Crystal & Space group & Functional & Incompressibility K [GPa] \\
\hline
SrCaAl4Cu2Au7 & P-3m1 & ML-DFT (r2SCAN) & 78 \\
ordered Rb$_{2}$Te$_{0.5}$Se$_{2.5}$ & #87 & ML-DFT (r2SCAN) & 20 \\